A fitted model's guesses for possibly hypothetical materials (not first-principles results)

SrLaZn10 (Pmmm) / ML-r²SCAN / absorption of a small sphere in water (400 to 700 nm): 12.7 μm²/μm³